Approximate values from a learned model for materials that may not exist (not first-principles results):

crystal  symmetry  system  method  adsorption energy of S by RPBE [eV]
tetragonal HfPdS  I4/mmm  (112) slab  ML-RPBE  -1.32